Surrogate-model predictions

1. m-hafnia, Mo_Hf–Sc_Hf pair: ML-predicted HSE06 (remark: shallow levels aren't counted) E(1−/2−) - E_VBM 4.8 eV